Machine-learning estimates, not calculations

* alpha-Al2O3, complex of a P-for-O substitution and a Nb-for-Al substitution: estimated DFT-HSE06 (remark: shallow levels aren't counted) double donor level (+1/+2) above Ev 2.1 eV
* monoclinic HfO2 (P21/c), complex of Na in an interstitial position and C in an interstitial position: estimated DFT-HSE06 (remark: shallow levels aren't counted) transition level (+3/+5) above Ev 2.63 eV
* α-quartz SiO2 (P3221), Ca on Si's site next to Sc on Si's site: ML-DFT-HSE06 (remark: shallow levels aren't counted) double acceptor level (−2/−1) above Ev 3.8 eV
* cubic AlAs, complex of F in an interstitial position and a Sr-for-Al substitution: estimated DFT-HSE06 (remark: shallow levels aren't counted) double acceptor level (−2/−1) above Ev 1.06 eV
* beta-Ga2O3 (C2/m), vacancy of Ga next to interstitial Cu: ML-DFT-HSE06 (remark: shallow levels aren't counted) acceptor level (−1/0) above Ev 1.97 eV
* anatase TiO2, complex of a W-for-Ti substitution and a Mg-for-Ti substitution: ML-estimated DFT-HSE06 (remark: shallow levels aren't counted) acceptor level (−1/0) above Ev 3.42 eV
* monoclinic ZrO2 (P21/c), C on Zr's site next to interstitial F: surrogate DFT-HSE06 (remark: shallow levels aren't counted) double donor level (+1/+2) above Ev 0.44 eV
* bixbyite In2O3 (Ia-3), Al on In's site next to C on In's site: surrogate DFT-HSE06 (remark: shallow levels aren't counted) double donor level (+1/+2) above Ev 0.69 eV